These calculated values have been blurred a little, so none is exact

At the approximate DFT-HSE06 level, the complex formed by a Si-for-Zr substitution and a Ti-for-Zr substitution in monoclinic zirconium dioxide (remark: some electrons of Si_Zr–Ti_Zr(-2) may be the host's own) shows a binding energy (energy released on pairing) for (Si_{Zr}-Ti_{Zr}) (q = -2) from Si_{Zr} (q = -1) + Ti_{Zr} (q = -1) of -0.22 eV.